Estimated by a model fitted to DFT

[surrogate HSE06] wurtzite gallium mononitride (space group P6₃mc), Y-Cu pair (Y_Ga–Cuᵢ): E_bind for n-type limit, E_F = E_c (positive = bound) = 0.43 eV
[ML-estimated HSE06] β-gallium sesquioxide, C-Ni pair (C_Ga–Ni_Ga) (remark: shallow levels aren't counted): (+1/0) defect level above the top of the valence band = 1.29 eV
[estimated HSE06] sapphire (aluminum(III) oxide), Sn-O pair (Sn_Al–Oᵢ): E_bind for Sn_Al⁻¹ + Oᵢ⁻² ⇌ (Sn_Al-Oᵢ)⁻³ (positive = bound) = 0.12 eV
[ML-r2SCAN] tetragonal zirconium(IV) oxide (space group P4₂/nmc), migration of the K interstitial, charge state +1: migration barrier = 1.7 eV